1. trigonal Li2CaS2 (P-3m1): ML-r²SCAN high-frequency dielectric constant 4.07
2. orthorhombic CrAlS3 (Pnma): ML-r²SCAN high-frequency dielectric constant 5.98
3. Mn4Nb2S9 (P63/m): ML-r²SCAN high-frequency dielectric constant 11.5
4. tetragonal AlCuGe2N4 (I-42m): ML-HSE06+D3 high-frequency dielectric constant 5.37